ScSi2 (space group P6222) was studied in ML-r²SCAN, quasi-harmonic to first order, where its mean linear thermal expansion at 300 K by r2SCAN equals 12 10⁻⁶/K.

Within ML-r²SCAN+rVV10, a cubic SrCl2(110)/PbFCl-type BaHCl(001) junction (remark: this method failed a lab check) is found to have a work of separation of 0.3 J/m².

a MgS/GaAs1−xPx (x = 0.4375) heterostructure on GaAs(001) was studied in ML-HSE06 + spin-orbit coupling (remark: this method failed a lab check), where its hole barrier from the first layer into the second equals -2.3 eV.

ScNbFeRu (space group P4mm) was studied in ML-r2SCAN, where its bulk modulus equals 159 GPa.